Output of a DFT surrogate for possibly hypothetical materials (not calculations)

Crystal, Space group, Method, m_h* [mₑ]
Rb3Sm6Cu3Bi2Se15, P-1, ML-r²SCAN+rVV10, 1.7
C13H10ClNO, "P-1, #2", ML-r²SCAN+rVV10, 8
GeSi26C27, "F-43m, #216", ML-r²SCAN, 0.7
PdPb2Br3Cl3, "P21/c, #14", ML-r²SCAN+rVV10, 1.9
YNi2PO6, C2/c, ML-r²SCAN+U, 7
C14H10N4O6S, "P-1, #2", ML-r²SCAN+rVV10, 8
Cs3InS3, "C2/m, #12", ML-r²SCAN+rVV10, 7
Cs2RaCaBe3F12, "I41md, #109", ML-r²SCAN, 16